Machine-learning estimates, not calculations

When the interface between Ce(111) and ZnTiO3(0001) is calculated with estimated r2SCAN+rVV10 (remark: this method failed a lab check: a work of adhesion's change between two substrates), the work of separation is 2.06 J/m².